Machine-learning estimates, not calculations

compound, case, functional, migration barrier [eV]
diamond-cubic carbon, "Ti diffusing interstitially, q=+1", estimated HSE06, 1.85